formula; space group; method; remark; result
orthorhombic LaLuO3 (100) on top of SiO2 (100) [P41212]; -; ML-r2SCAN+rVV10 with HSE06 band edges; -; band offset VBM(film) − VBM(substrate) 1.8 eV
tetragonal ordered Mg0.25Zn0.75S; I4/mmm; ML-DFT-r2SCAN; without LO-TO splitting; highest optical phonon frequency at Γ 294 cm^-1
tetragonal LiZnAsSe4; I-4; ML-TASK; -; predicted band-gap energy 1.8 eV
(21-32) hexagonal bismuth oxide Bi3O surface; P63/mcm; ML-DFT-r2SCAN; -; vacuum work function 3.9 eV